tetragonal La2O2Te(103)/orthorhombic RbO(011) heterojunction
functional: ML-r²SCAN+rVV10 with HSE06 band edges
valence-band edge of La2O2Te above that of RbO: -0.18 eV

Fm-3m MgO(100) on Fm-3m LiCl(100)
functional: ML-r²SCAN+rVV10 with HSE06 band edges
valence-band edge of MgO above that of LiCl: 1.04 eV

trigonal CaMg2Sb2(0001)/tetragonal CuInS2(101) heterojunction
functional: ML-r²SCAN+rVV10 with HSE06 band edges
valence-band edge of CaMg2Sb2 above that of CuInS2: 0.80 eV

wurtz-stannite Cu2MgSiS4(010)/hexagonal ZnO(10-10) heterojunction
functional: ML-r²SCAN+rVV10 with HSE06 band edges
valence-band edge of Cu2MgSiS4 above that of ZnO: 1.30 eV

rhombohedral RbTbS2(10-14)/cubic BaSnO3(100) heterojunction, fit 3
functional: ML-r²SCAN+rVV10 with HSE06 band edges
remark: 4f levels left out
valence-band edge of RbTbS2 above that of BaSnO3: 1.82 eV

F-43m ZnS(110) on I-42m Zr3GeO8(001)
functional: ML-r²SCAN+rVV10 with HSE06 band edges
valence-band edge of ZnS above that of Zr3GeO8: 2.32 eV

orthorhombic Ag3PS4(110)/hexagonal MoSe2(0001) heterojunction, fit 2
functional: ML-r²SCAN+rVV10 with HSE06 band edges
valence-band edge of Ag3PS4 above that of MoSe2: -0.25 eV

cubic Li2S(110)/zircon-type ZrSiO4(100) heterojunction
functional: ML-r²SCAN+rVV10 with HSE06 band edges
valence-band edge of Li2S above that of ZrSiO4: 2.36 eV